Estimated by a model fitted to DFT

orthorhombic divanadium carbide (110) with a cubic zirconium dodecaboride (110) overlayer by ML-r2SCAN+rVV10 → work of separation 6.72 J/m²
hexagonal lead iodide (0001) [4H polytype] with a hexagonal thulium (0001) overlayer by ML-r2SCAN+rVV10 (remark: this method failed a lab check: work of separation) → work of separation 1.38 J/m²
cubic boron arsenide (110) with a fcc palladium (111) overlayer by ML-r2SCAN+rVV10 (remark: this method failed a lab check: work of separation) → work of separation 2.94 J/m²
hexagonal ruthenium (101̄1) with a C40 tantalum digermanide (101̄1) overlayer by ML-r2SCAN+rVV10 → work of separation 4.43 J/m²
rhombohedral LiRhO₂ (101̄4) with a hexagonal niobium diselenide (0001) overlayer by ML-r2SCAN+rVV10 (remark: this method failed a lab check: work of separation) → work of separation 1.12 J/m²
hexagonal cadmium selenide (101̄0) with an orthorhombic Ti₉Se₂ (010) overlayer by ML-r2SCAN+rVV10 (remark: this method failed a lab check: work of separation) → work of separation 1.23 J/m²
rock-salt potassium fluoride (100) with a cubic gallium phosphide (110) overlayer by ML-r2SCAN+rVV10 → work of separation 0.26 J/m²
cubic LaPb₃ (111) with an orthorhombic Pt₂Ge₃ (100) overlayer by ML-r2SCAN+rVV10 → work of separation 2.19 J/m²